ML estimates.

ML-r2SCAN+SOC predicts that BaScCu7S6 (space group Cc) has a spin splitting Δ_CB of 0.0 meV. ML-r2SCAN+SOC gives (O2)SnF5 (space group C2) a spin splitting Δ_CB of 0.4 meV. ML-r2SCAN+SOC gives C12H4B2Br2Cl4 (space group C2/c) a spin splitting Δ_CB of 0.0 meV. ML-r2SCAN+SOC predicts that sodium metaniobate (space group P2_1/c) has a spin splitting Δ_CB of 0.0 meV. ML-r2SCAN+SOC gives RbMnLaBr6 (space group P-31c) a spin splitting Δ_CB of 0.0 meV. ML-r2SCAN+SOC predicts that Sb(SO3)F (space group P21/m) has a spin splitting Δ_CB of 0.0 meV. ML-r2SCAN+SOC predicts that dibarium magnesium disilicate (space group P2_1/c) has a spin splitting Δ_CB of 0.0 meV. ML-r2SCAN+SOC gives Be4B6O12Se (space group I-43m) a spin splitting Δ_CB of 0.0 meV. ML-r2SCAN+SOC predicts that B8H8ClN3Se (space group P-1) has a spin splitting Δ_CB of 0.0 meV. ML-r2SCAN+SOC gives (C4H4N2)(C6H2O4I2) (space group P-1) a spin splitting Δ_CB of 0.0 meV. ML-r2SCAN+SOC gives Ba3Nb4Zn3Ni2O18 (space group P-1) a spin splitting Δ_CB of 0.0 meV. ML-r2SCAN+SOC gives Na2CaPbCl6 (space group R3) a spin splitting Δ_CB of 91.6 meV. ML-r2SCAN+SOC gives Zn2SbAs (space group P2_12_12_1) a spin splitting Δ_CB of 0.2 meV. ML-r2SCAN+SOC gives CoH4As2O6 (space group P-1) a spin splitting Δ_CB of 0.0 meV. ML-r2SCAN+SOC predicts that C12H20F2GeN2O2 (space group C2/c) has a spin splitting Δ_CB of 0.0 meV. ML-r2SCAN+SOC predicts that Sr2HgO2I2 (space group C2/m) has a spin splitting Δ_CB of 0.0 meV.